Machine-learning estimates, not calculations

* AlAs [F-43m], W migration by the interstitial mechanism, zinc-blende, charge +2: estimated DFT-r2SCAN migration barrier 1.57 eV
* Si [Fd$\bar{3}$m], B hopping between interstitial positions, diamond-cubic, +3 charge state: estimated DFT-HSE06 migration barrier 0.58 eV
* SiC [F$\bar{4}$3m], V$_{Si}$-mediated Bi$_{Si}$ diffusion, 3C, +2 charge state: ML-predicted DFT-HSE06 migration barrier 7.2 eV
* ZrO2 [P42/nmc], vanadium migration by the interstitial mechanism, tetragonal, charge +2: ML-DFT-r2SCAN migration barrier 2.53 eV
* ZnTe [F$\bar{4}$3m], P hopping between interstitial positions, zinc-blende, +3 charge state: ML-predicted DFT-HSE06 migration barrier 1.03 eV
* TiO$_2$ [I4$_1$/amd], Sb hopping between interstitial positions, anatase, +3 charge state: ML-DFT-HSE06 migration barrier 1.6 eV
* ZrSiO4 [I41/amd], C migration by the vacancy mechanism, zircon-type, on O's site, paired with a vacancy of O, charge -2: ML-estimated DFT-HSE06 migration barrier 3.98 eV
* ZnO [P6$_3$mc], V$_{Zn}$-mediated In$_{Zn}$ diffusion, wurtzite, -1 charge state: estimated DFT-r2SCAN migration barrier 1.2 eV
* C [Fd$\bar{3}$m], V$_{C}$-mediated Al$_{C}$ diffusion, diamond-cubic, -1 charge state: ML-DFT-r2SCAN migration barrier 8.09 eV
* YF$_3$ [Pnma], Pd hopping between interstitial positions, orthorhombic, +2 charge state: ML-predicted DFT-r2SCAN migration barrier 1.77 eV
* Al2O3 [R-3c], P migration by the vacancy mechanism, corundum, on O's site, paired with a vacancy of O, charge -1: surrogate DFT-HSE06 migration barrier 5.05 eV
* La$_2$O$_3$ [P$\bar{3}$m1], Cd hopping between interstitial positions, hexagonal, +2 charge state: ML-estimated DFT-r2SCAN migration barrier 0.64 eV